The following values are all machine-learning estimates of the named functional's results, rather than calculations or measurements. Some random noise has been added.

Q: What is the estimated HSE06 neutral-pair binding energy for a single Mn interstitial as a nearest neighbour of an interstitial Cl atom in bulk 2H-WSe2? A: 1.5 eV.
If you need the neutral-interstitial binding energy for interstitial Cl attached to a single Bi3V defect in Ge (Fd-3m), estimated HSE06 gives 2.1 eV.
For reference, the estimated HSE06 pairing energy (isolated neutral defects minus neutral pair, positive if bound) for the nearest-neighbour pair of Nb at a site normally held by Si and the Zn-on-Si substitution in SiGe (F-43m) is 1.1 eV.
Estimated HSE06 | an interstitial N atom directly beside Fe substituting for Ge in Ge (Fd-3m) | pairing energy (isolated neutral defects minus neutral pair, positive if bound) | 1.6 eV
Modelling a layer of Os(0001) on a substrate of TiSi2(010) (C54 structure) with Cr at 4.9 atoms per nm² sandwiched between them (remark: this method has passed no lab check, and failed one on pairs that react) with estimated r2SCAN+rVV10, one finds that the separation energy per unit area (after relaxation, impurity kept on the side that minimizes the energy) is 5.4 J/m2.
Question: For the Mo_i defect held at the vacancy-centred BV cluster in Si (Fd-3m), what is the capture energy (drop in energy on adding one neutral interstitial to the neutral cluster) in estimated HSE06? Answer: 3.94 eV.
In the case of the 1NN complex of one O atom in place of a host Si atom with the Au-on-Si substitution in Si, the binding energy (cost of moving the two defects far apart, all species neutral) from estimated HSE06 is 1.9 eV.
